* non-crystalline Hf21Se48Te31: ML-r²SCAN with HSE06's shift (remark: a learned potential made the glass; this method failed a lab check) predicted Tauc gap 1.23 eV
* non-crystalline As27In22Se51: ML-r²SCAN with HSE06's shift (remark: a learned potential made the glass; this method failed a lab check) predicted Tauc gap 1.31 eV
* non-crystalline Zn0.63Sc0.37O0.668N0.344: ML-r²SCAN with HSE06's shift (remark: a learned potential made the glass; this method failed a lab check) predicted Tauc gap 2.80 eV
* amorphous Ti68Si32 oxynitride with 12% N: ML-r²SCAN with HSE06's shift (remark: a learned potential made the glass; this method failed a lab check) predicted Tauc gap 3.76 eV
* amorphous B53Nb47 oxide: ML-r²SCAN with HSE06's shift (remark: a learned potential made the glass; this method failed a lab check) predicted Tauc gap 4.41 eV
* amorphous Te53Ge25Si22 oxide: ML-r²SCAN with HSE06's shift (remark: a learned potential made the glass; this method failed a lab check) predicted Tauc gap 3.87 eV
* amorphous Mo39La34Ba22Ge5 oxide: ML-r²SCAN with HSE06's shift (remark: a learned potential made the glass; this method failed a lab check) predicted Tauc gap 4.31 eV
* non-crystalline 73.4TiO2–26.6Lu2O3 (mol%): ML-r²SCAN with HSE06's shift (remark: a learned potential made the glass; this method failed a lab check) predicted Tauc gap 4.25 eV
* non-crystalline 90.5La2O3–9.5GeO2 (mol%): ML-r²SCAN with HSE06's shift (remark: a learned potential made the glass; this method failed a lab check) predicted Tauc gap 4.87 eV
* amorphous Hf51Al40Ta9 oxide: ML-r²SCAN with HSE06's shift (remark: a learned potential made the glass; this method failed a lab check) predicted Tauc gap 5.22 eV
* non-crystalline Si0.94Ba0.06O0.833N0.738: ML-r²SCAN with HSE06's shift (remark: a learned potential made the glass; this method failed a lab check) predicted Tauc gap 5.05 eV
* amorphous Ti71Ta23Al4Zr2 oxide: ML-r²SCAN with HSE06's shift (remark: a learned potential made the glass; this method failed a lab check) predicted Tauc gap 4.12 eV